Rough figures, taken from calculations and perturbed at random.

In the case of Hg in Pt at 500 K, the intergranular segregation free energy from approximate DFT (r2SCAN) is about -0.19 eV.
Within the approximate DFT (r2SCAN) approximation, the intergranular segregation free energy for Be in W at 800 K takes the value -2.16 eV.
For reference, the approximate DFT (r2SCAN) intergranular segregation free energy for a solid solution of germanium in gold at a temperature of 650 K is -0.40 eV.
In this work, the intergranular segregation free energy for a solid solution of oxygen in nickel at a temperature of 700 K at the approximate DFT (r2SCAN) level is -1.23 eV.
Modelling a solid solution of nitrogen in copper at a temperature of 500 K with approximate DFT (r2SCAN), one finds that the intergranular segregation free energy is -0.9 eV.
For Mg in Rh at 600 K, approximate DFT (r2SCAN) gives the intergranular segregation free energy as -0.30 eV.
Modelling As in Mo at 700 K with approximate DFT (r2SCAN), one finds that the intergranular segregation free energy is -0.9 eV.
For reference, the approximate DFT (r2SCAN) intergranular segregation free energy for a solid solution of rhodium in molybdenum at a temperature of 400 K is -1.23 eV.
For reference, the approximate DFT (r2SCAN) intergranular segregation free energy for Ag in Co at 900 K is -0.68 eV.
Note on Cd in Au at 850 K: intergranular segregation free energy with approximate DFT (r2SCAN) is about -0.1 eV.
Approximate DFT (r2SCAN) intergranular segregation free energy for C in Al at 850 K: -0.39 eV.
